formula	symmetry	functional	formation energy from the elements [eV per atom]
V2Ga3Ir4 intermetallic	C2/m, No. 12	ML-DFT (r2SCAN)	-0.49